These calculated values have been blurred a little, so none is exact

Calculations on the 1NN complex of the P-on-Si substitution with the Bi_Si substitutional defect in diamond cubic Si with approximate HSE06 yield a E(+2/+1) − E_VBM of 0.96 eV.
With approximate HSE06, we obtain for Hf occupying one Al site with the N-on-O substitution as its nearest neighbour in rhombohedral LaAlO3 (R-3c) a thermodynamic +2/0 level above the valence band of 1.22 eV.
With approximate HSE06, we obtain for one H atom in an interstitial position adjacent to an interstitial O atom in baddeleyite (ZrO2) an energy of the +1/-1 transition above the valence band top of 1.87 eV.
With approximate HSE06, we obtain for Hf at an Al site next to substitutional Hf on the Al sublattice in α-Al2O3 a location of ε(+2/+1) above the valence band edge of 5.96 eV.
With approximate HSE06, we obtain for the Ba_Hf-Y_Hf pair in monoclinic HfO2 (remark: the host may rearrange around Ba_Hf–Y_Hf(+2); Ba_Hf–Y_Hf(0) has rearranged away from the named sites; the host may rearrange around Ba_Hf–Y_Hf(0)) a E(+2/0) − E_VBM of 0.33 eV.
Calculations on the Te_P-V_Ga complex in zinc-blende GaP (F-43m) with approximate HSE06 yield a -1/-2 ionization level above the VBM of 0.86 eV.
Calculations on interstitial hydrogen next to a N_i interstitial in wurtzite AlN (P63mc) with approximate HSE06 yield a ε(0/-2) − E_V of 5.13 eV.
Calculations on a nearest-neighbor pair of a P atom occupying a N site and Cd substituting for Ga in wurtzite GaN (P63mc) with approximate HSE06 (remark: Cd_Ga–P_N(+4) can rearrange into a lower defect; Cd_Ga–P_N(+4) may not be converged; Cd_Ga–P_N can rearrange into a lower defect) yield a location of ε(+4/0) above the valence band edge of 0.15 eV.
With approximate HSE06, we obtain for a vacancy on the zinc site in zinc-blende ZnSe (F-43m) a transition level above valence band (0/-1) of 0.64 eV.
With approximate HSE06, we obtain for Ta replacing a Hf atom paired with an Y_Hf substitution in Hf0.5Zr0.5O2 in hafnia's polar orthorhombic form, with Hf and Zr in alternate (001) planes (remark: some electrons of Ta_Hf–Y_Hf(-4) may be the host's own) a (-1/-4) level measured from the valence band maximum of 5.19 eV.
With approximate HSE06, we obtain for the 1NN complex of a vacancy left by a missing Ge atom with substitutional Si on the Ge site in alpha-Ge a transition level above valence band (-1/-2) of 0.82 eV.